Surrogate-model predictions (not calculations):

At the ML-DFT-r2SCAN level, the (001) surface of La6CAs2 (P21/c) shows a work function φ of 2.59 eV.

At the ML-r²SCAN+rVV10 level, Fm-3m CaSe(100) on Fm-3m YH2(111), fit 2 (remark: this method failed a lab check) shows an ideal work of separation (W_sep) of 0.74 J/m².

According to ML-DFT-r2SCAN, Co7Sr (P4/mmm) has an E_form of 0.14 eV/atom.

According to ML-DFT-r2SCAN, LiRbO (Pnma, orthorhombic) (at 300 K) has an isotope-pure lattice thermal conductivity (LTC) of 2.00 W m-1 K-1.